A fitted model's guesses.

crystal	functional	interface energy E_int [J m-2]
Ni3B/Ge(111) metal-semiconductor junction	ML-DFT-r2SCAN	0.64
CoSn2/Ge(110) metal-semiconductor junction	ML-DFT-r2SCAN	0.66
Zr2Si on Ga2AsSb(110)	ML-DFT-r2SCAN	0.45
Rh/BP(110) metal-semiconductor junction	ML-DFT-r2SCAN	0.09
ZrGa2 on InAlAs2(001)	ML-DFT-r2SCAN	0.54
Rh2Ge/c-BN(001) metal-semiconductor junction	ML-DFT-r2SCAN	4.54
Ta3Au/ZnO(10-10) metal-semiconductor junction	ML-DFT-r2SCAN	0.00
Zr3Ir on β-Ga2O3(100)	ML-DFT-r2SCAN	-3.93
Ag3Sb on 6H-SiC(000-1)	ML-DFT-r2SCAN	1.81
Sm on GaSb(110)	ML-DFT-r2SCAN	-2.77
OsB2/BAs(110) metal-semiconductor junction	ML-DFT-r2SCAN	1.93
HfIr3/ZnO(0001) metal-semiconductor junction	ML-DFT-r2SCAN	-0.52
CaAl2/Si(001) metal-semiconductor junction	ML-DFT-r2SCAN	0.61
Pt7Cu/AlN(10-10) metal-semiconductor junction	ML-DFT-r2SCAN	1.98
Zr5Si3/N-terminated diamond(111) metal-semiconductor junction	ML-DFT-r2SCAN	4.36
Co2Si/Si(110) metal-semiconductor junction, with interfacial Sn	ML-DFT-r2SCAN	0.68
Ta5B6/β-Ga2O3(010) metal-semiconductor junction	ML-DFT-r2SCAN	2.03
V/H-terminated diamond(111) metal-semiconductor junction	ML-DFT-r2SCAN	1.63
PdSi/α-Ga2O3(0001) metal-semiconductor junction	ML-DFT-r2SCAN	-0.43
Zr/ZnO(10-10) metal-semiconductor junction	ML-DFT-r2SCAN	-6.01
NbN/CdSe(10-10) metal-semiconductor junction	ML-DFT-r2SCAN	0.23
Nb3Pt on ZnS(001)	ML-DFT-r2SCAN	0.68
Zr3Au/AlGaN2(10-10) metal-semiconductor junction	ML-DFT-r2SCAN	-0.50
CaAg on GaP(110)	ML-DFT-r2SCAN	-0.69